Estimates, from a fitted model

For each compound: ML-estimated θ_D [K]; ML-estimated atomic volume [Å^3]; ML-estimated melting point [K]
Cu6 La4 O36 W9: 314 13.60 1398
P3 S1 Sc4: 502 18.50 2564
F2: 157 15.15 78.0
Hg0.85Cd0.15As2O6 (P-31m, #162): 366 11.29 1095
P1 Sn2: 248 24.1 743
Li0.8Ag1.2B2Se5 (C2/c, #15): 179 20.8 822
Ta2V3.03Si0.97: 408 14.76 2294
CeIr0.4N0.6Ga5: 289 18.08 1205
In1 Sb1 Ti1: 267 22.0 1268
B3 Pt1 Yb1: 366 11.50 2043
Al1 Li1 Mg2 Si2: 574 19.22 1230
YNiAs2: 315 18.10 1561
Co2 Ta1 Zn1 (Fm-3m, #225): 377 12.98 1721
As0.588Ir0.9SeSb0.252: 324 18.26 1691
Ag1 Eu1 Gd1 Te3: 169 30.5 1384
Ba1 Bi2 Cd1: 153 33.2 986
CaCu1.86P1.8As0.2: 332 16.19 1388
RuRh4Pb3: 208 17.32 1363
Sc3 Si1 Te2: 310 23.7 1985
SrAs3Cu4: 249 17.34 1203
TaSe1.5Te0.5: 175 23.0 1506
Cd1 Os1 Pd2 (Fm-3m, #225): 255 15.37 1469
Fe2 O1 Zr4: 313 16.44 1657
Dy2 Rh3 Si10: 451 15.96 1622
Fe1.15Rh0.85: 366 13.21 1641
BaAg2Sn0.3Ge0.7Se4: 169 26.9 1128
MnNi6SbIrRh: 324 12.76 1478
Ho2TmAl3.68Mn0.32Ge2: 333 19.71 1619
PInCo2: 381 13.76 1330
Sr0.92Mn0.08O: 407 16.73 2115
Fe1 Hf1 Mg1 Nb1 Zr1: 270 19.02 1386
Sb2 Si2 Sm5: 253 26.8 1815